Surrogate-model predictions (not calculations).

Compound, Space group, Case, Functional, Remark, Result
Au₃F₂₂Mn₂O₃Ti₂, #8, -, ML-r2SCAN + SOC, -, valence spin splitting 0.59 meV
InNTi₂Y, #123, -, ML-DFT (r2SCAN), -, resistivity times mean free path along worst axis 26.9 ×10⁻¹⁶ Ω m²
Rh₃Ta₅, #65, -, ML-DFT (r2SCAN), -, width of hyperbolic range 0.000 eV
AuFeIr, #43, -, ML-DFT (r2SCAN), -, spin polarisation at Fermi level -30 %
Au₂HgPt₂, #166, -, ML-DFT (r2SCAN), -, resistivity times mean free path along worst axis 13.5 ×10⁻¹⁶ Ω m²
Tm2Mn2Ag, P4/mbm, -, ML-DFT (r2SCAN), -, Poisson ratio 0.282
AuB₂Hf, #38, -, ML-DFT (r2SCAN), -, daylight through a 10 nm film 27.5 %
Cu₃Mg₂Nb, #65, -, ML-DFT (r2SCAN), -, universal anisotropy index 1.83
BaSr2MgRu, P4/mmm, -, ML-DFT (r2SCAN), -, resistivity times mean free path along worst axis 35.4 ×10⁻¹⁶ Ω m²
C₂Sc₂Ti, #166, -, ML-DFT (r2SCAN), -, cohesive energy 6.32 eV/atom
Ag₇Ba₅Bi₃Ge₂S₁₇, #81, -, ML-r2SCAN+rVV10, -, predicted least direct gap with spin-orbit coupling 1.13 eV
Ba4AgAuO6, Cmcm, "Se on O's site, in the growth that favours it most", ML-r2SCAN with HSE06 band edges, further charges may be stable, formation energy with Fermi level at valence band top (charge +2) 2.41 eV
AgLi₂SbSe₄, #121, T = 300 K, ML-DFT (r2SCAN), -, heat capacity weighted anharmonic linewidth percent of frequency 3.79
Ni(111) deposited on CaTiO₃(100) (orthorhombic perovskite type), -, -, ML-r2SCAN+rVV10, this method failed a lab check, work of adhesion (at most twice the metal's surface energy) 1.30 J/m²
NiPt₃S₄, #215, -, ML-DFT (r2SCAN), -, volume 18.1 Å³ per atom
Ag₄Pt₄Ti₃, #121, -, ML-DFT (r2SCAN), -, elastic constant (C12) 142 GPa